# ML estimates for known or invented materials (not calculations)

When orthorhombic VGeMnPt (space group Pmmm, orthorhombic) is calculated with ML-DFT-r2SCAN, the C33 is 218 GPa.
We ran ML-r²SCAN+rVV10 and r²SCAN on tetragonal Na2Cd3S6 (space group P-4m2, tetragonal) and found that its maximum longitudinal piezoelectric stress coefficient is 0.36 C/m².